1. BaSr₂CaCl₈ [Pmmm]: ML-r2SCAN+rVV10 m_h* 2.04 m₀
2. CoCl₂·H₂O [Pna2₁]: ML-r²SCAN ΔE_f -1.05 eV atom⁻¹
3. SrTi₂O₅ [Pbam]: ML-r²SCAN ΔE_f -3.39 eV atom⁻¹
4. Bi₂ZnF₈ [C2/m]: ML-r²SCAN ε(0) 19.2